Predictions of a model fitted to DFT for materials that may not exist (not calculations)

- F₈HLi₃Sn (C2/c): ML-DFT-r2SCAN frequency of the most intense IR-active phonon 1727 cm-1
- Na4CePu3S8 (R-3m): ML-r²SCAN+rVV10 and r²SCAN frequency of the most intense IR-active phonon 179 cm-1
- AlBCO (P6₃mc): ML-DFT-r2SCAN frequency of the most intense IR-active phonon 1085 cm-1
- Sr2Ca(BO3)2 (C2/m): ML-DFT-r2SCAN frequency of the most intense IR-active phonon 1246 cm-1